Machine-learning estimates, not calculations

[ML-HSE06] hafnon, HfSiO4, nearest-neighbor pair of a Zn_Hf substitution and Si on the Hf site: energy released by the reaction Si_Hf(0) + Zn_Hf(-2) → Si_Hf–Zn_Hf(-2) = 0.39 eV
[ML-estimated HSE06] monoclinic HfO2 (P21/c), C_O-W_Hf pair: reaction energy gain for C_O(+6) + W_Hf(+2) → C_O–W_Hf(+8) = -2.31 eV
[ML-HSE06] monoclinic ZrO2, Ti atom occupying a Zr site beside Ta replacing a Zr atom (remark: shallow levels aren't counted): 0/-1 thermodynamic level (from VBM) = 4.75 eV
[ML-r2SCAN] SiO2 (P3221), migration of interstitial N, α-quartz, charge 0: diffusion barrier = 1.33 eV
[ML-predicted r2SCAN] CdTe (F-43m), Br migration by the interstitial mechanism, zinc-blende, charge -1: hopping barrier for long-range diffusion = 0.85 eV
[ML-HSE06] theta-Al2O3, Mn on Al's site next to interstitial Co (remark: shallow levels aren't counted): thermodynamic charge transition level (0/-1) from the valence band = 5.9 eV
[surrogate r2SCAN] zinc-blende BAs, Sr atom at an interstitial site in charge state +2: hopping barrier for long-range diffusion = 1.81 eV
[estimated HSE06] wurtzite AlN, Sn substituting for Al beside substitutional La on the Al sublattice: binding energy (positive if they attract) (La_Al(0) + Sn_Al(+1) → La_Al–Sn_Al(+1)) = 0.05 eV
[estimated HSE06] wurtzite GaN, substitutional Mo on the Ga sublattice paired with a F interstitial (remark: shallow levels aren't counted): ε(+1/0) above the valence band maximum = 1.96 eV
[ML-predicted r2SCAN] Ga2O3 (C2/m), Si migration by the interstitial mechanism, β-phase, charge +2: migration barrier = 1.03 eV
[ML-estimated HSE06] HfZrO4 (Pc), W occupying one Zr site with substitutional Mg on the Zr site as its nearest neighbour, an ordered alloy: binding energy (positive if they attract) (Fermi level at mid-gap) = 0.85 eV
[ML-r2SCAN] MoS2 (P63/mmc), Cl_int in charge state -1, bulk 2H: migration barrier = 0.9 eV
[surrogate HSE06] bulk 2H-WS2, Cu_W substitution paired with interstitial hydrogen: binding energy (positive if they attract) (Cu_W(-1) + H_i(+1) → Cu_W–H_i(0)) = 1.19 eV
[ML-HSE06] InGaZnO4 (P2/m), nearest-neighbor pair of substitutional W on the In sublattice and Cd on the Zn site, an ordered alloy: binding energy (positive if they attract) (Cd_Zn(0) + W_In(+2) → Cd_Zn–W_In(+2)) = 0.09 eV
[ML-predicted HSE06] β-Si3N4, one H atom in an interstitial position and a single Fe atom replacing Si on neighbouring sites: stabilization energy of the pair in Fe_Si(-1) + H_i(+1) → Fe_Si–H_i(0) = 1.09 eV
[ML-predicted HSE06] c-In2O3, substitutional calcium on the indium sublattice paired with a zirconium atom occupying an indium site (remark: shallow levels aren't counted): +1/0 level relative to the VBM = 0.32 eV
[ML-HSE06] rhombohedral LaAlO3, complex of S substituting for O and a Ta_La substitution (remark: shallow levels aren't counted): thermodynamic charge transition level (+1/0) from the valence band = 4.41 eV
[ML-estimated HSE06] silicon, Cr_i interstitial paired with an extra, interstitial Fe atom: Fermi-level-dependent binding energy at the conduction band's bottom = 0.56 eV
[ML-HSE06] 3C-SiC, complex of gallium on the silicon site and tin replacing a carbon atom: complex binding energy for total charge +1 = 1.47 eV
[ML-HSE06] cubic BN, mobile interstitial Y in the +3 charge state: long-range migration barrier = 2.5 eV
[ML-HSE06] cubic InP (F-43m), As atom occupying a P site next to an extra, interstitial Co atom: equilibrium binding energy at the valence band's top = 0.05 eV
[ML-HSE06] SiGe, ordered as zinc blende (the real alloy is random), complex of In on the Ge site and N replacing a Ge atom (remark: shallow levels aren't counted): -1/-2 ionization level above the VBM = 1.03 eV
[ML-HSE06] germanium, B on Ge's site next to Sb on Ge's site: binding energy (positive if they attract) (B_Ge(-1) + Sb_Ge(+1) → B_Ge–Sb_Ge(0)) = 0.34 eV
[ML-HSE06] zinc-blende AlAs, substitutional N on the As sublattice diffusing with a As vacancy [+1]: long-range migration barrier = 2.72 eV
[ML-estimated HSE06] zinc-blende GaAs, complex of Ti on the Ga site and the Ga vacancy (remark: shallow levels aren't counted): transition level above valence band (0/-1) = 0.19 eV
[estimated HSE06] MgO (Fm-3m), cobalt atom at an interstitial site beside an Al_Mg substitution (remark: shallow levels aren't counted): ε(+1/0) − E_V = 5.49 eV
[estimated HSE06] cubic GaP, nearest-neighbor pair of Zn on the Ga site and As on the Ga site: binding energy, neutral complex from neutral partners = 1.64 eV
[ML-HSE06] diamond, Al substituting for C with the Co interstitial as its nearest neighbour (remark: shallow levels aren't counted): 0/-1 thermodynamic level (from VBM) = 5.04 eV